Estimates, from a fitted model

# ML-estimated band gap [eV]; ML-estimated Debye characteristic temperature [K]; ML-estimated heat conductivity [W/(m K)]; ML-estimated bulk modulus [GPa]; ML-estimated dielectric constant
Y0.8Dy0.2SbPt: 0.16, 275, 2.02, 120, 18.7
Y3Ti0.95Cr0.05O7: 3.18, 533, 1.90, 150, 22.2
Sb2O0.35S2.65: 1.69, 217, 1.08, 28, 71
Al0.48B1.46In0.0564Sc0.0036O3: 6.30, 739, 6.6, 110, 6.8
K3LiSe2O8: 5.30, 299, 1.34, 29, 6.7
TlZn2Sb3Te2S5: 1.39, 184, 0.61, 29, 35.8
In2FeI2O11: 2.58, 365, 3.57, 100, 12.1
Ba0.3K0.7SbO3: 3.35, 481, 3.12, 120, 12.6
CuGa0.2In0.8Te2: 1.05, 200, 3.12, 44, 12.3
BePS3 [C2/m, no. 12]: 3.63, 309, 5.2, 32, 8.8
Zn0.99In0.294Si0.74Ag1.666Ge0.28Se4: 1.87, 206, 0.476, 50, 10.2
AgRh0.5Pt1.5Se4: 0.53, 187, 1.28, 76, 16.0
SiAg2HgS4: 2.20, 208, 0.401, 58, 11.6
Nd4Se2.4Te0.6O4: 2.01, 282, 1.96, 90, 19.3
Cs8CuC32F16: 2.09, 200, 2.18, 16, 4.59
SiOsSe: 1.17, 388, 12.6, 160, 23.9
Ba0.58Pb0.42HfO3: 4.00, 404, 2.34, 150, 51
Ag2In2GeS0.03Se5.97: 1.56, 178, 0.59, 35, 11.5
Ba2LaInSe5: 2.31, 205, 0.66, 42, 15.8
Zn0.85Cu0.15O [P63mc, no. 186]: 2.90, 398, 11.2, 140, 9.0
CGe: 2.58, 741, 536, 200, 10.1
Mg2GaAgSe4: 2.45, 226, 1.18, 53, 7.9
Li7Zn3Nb3S14: 2.75, 281, 2.45, 29, 7.6
Na2TaNbZnO7: 3.67, 426, 1.44, 110, 29.0